# ML estimates for materials that may not exist (not calculations)

monolayer SnS contacted by Ru(11-20) was studied in ML-r²SCAN+rVV10, where its unrelaxed work of separation equals 4.3 J/m². Within ML-r²SCAN+rVV10, monolayer GeS contacted by 1T-TaSe2 is found to have a unrelaxed work of separation of 0.3 J/m². monolayer SnO contacted by TaN(100) was studied in ML-r²SCAN+rVV10, where its unrelaxed work of separation equals 1.6 J/m². monolayer HfS2 contacted by Fe(100) was studied in ML-r²SCAN+rVV10, where its unrelaxed work of separation equals 1.8 J/m². Within ML-r²SCAN+rVV10, monolayer InSe contacted by TiN(110) is found to have a unrelaxed work of separation of 2.4 J/m². Within ML-r²SCAN+rVV10, monolayer Bi2Se3 contacted by Au(100) is found to have a unrelaxed work of separation of 0.8 J/m². monolayer BiOBr contacted by Sn(101) was studied in ML-r²SCAN+rVV10, where its unrelaxed work of separation equals 0.3 J/m². monolayer ZrS2 contacted by V(110) was studied in ML-r²SCAN+rVV10, where its unrelaxed work of separation equals 3.4 J/m². monolayer MoSe2 contacted by VS2 was studied in ML-r²SCAN+rVV10, where its unrelaxed work of separation equals 0.4 J/m². monolayer Bi2Te3 on TaC(100) was studied in ML-r²SCAN+rVV10, where its unrelaxed work of separation equals 0.7 J/m². Within ML-r²SCAN+rVV10, monolayer PtSe2 contacted by Re(0001) is found to have a unrelaxed work of separation of 1.7 J/m². Within ML-r²SCAN+rVV10, monolayer HfSe2 contacted by Zr(0001) is found to have a unrelaxed work of separation of 2.2 J/m². Within ML-r²SCAN+rVV10, monolayer antimonene contacted by Cu(111) is found to have a unrelaxed work of separation of 1.2 J/m². monolayer HfS2 on NiTe2 was studied in ML-r²SCAN+rVV10, where its unrelaxed work of separation equals 0.3 J/m². Within ML-r²SCAN+rVV10, monolayer SnS2 contacted by Ga(010) is found to have a unrelaxed work of separation of 5.7 J/m². monolayer BiOBr contacted by Os(0001) was studied in ML-r²SCAN+rVV10, where its unrelaxed work of separation equals 0.5 J/m². Within ML-r²SCAN+rVV10, monolayer BiOBr contacted by VTe2 is found to have a unrelaxed work of separation of 0.2 J/m². monolayer α-In2Se3 (octahedral In down) contacted by Al(111) was studied in ML-r²SCAN+rVV10, where its unrelaxed work of separation equals 0.9 J/m². monolayer MoS2 contacted by W(100) was studied in ML-r²SCAN+rVV10, where its unrelaxed work of separation equals 2.8 J/m². monolayer Sb2Te3 contacted by Pd(111) was studied in ML-r²SCAN+rVV10, where its unrelaxed work of separation equals 1.9 J/m². Within ML-r²SCAN+rVV10, monolayer Bi2Se3 contacted by VS2 is found to have a unrelaxed work of separation of 0.3 J/m². monolayer WSi2N4 contacted by Au(110) was studied in ML-r²SCAN+rVV10, where its unrelaxed work of separation equals 0.5 J/m². Within ML-r²SCAN+rVV10, monolayer GaTe contacted by Cr(110) is found to have a unrelaxed work of separation of 1.3 J/m². monolayer SnO contacted by graphite was studied in ML-r²SCAN+rVV10, where its unrelaxed work of separation equals 0.2 J/m².